Estimated by a model fitted to DFT

At the ML-estimated HSE06 hybrid DFT level, a pair made of a gallium dopant on a silicon site and an arsenic dopant on an oxygen site (Ga_Si–As_O) in α-quartz silicon dioxide (P3221, trigonal) shows an association energy (As_O⁺³ + Ga_Si⁺¹ -> (As_O-Ga_Si)⁺⁴, positive if bound) of 5.39 eV.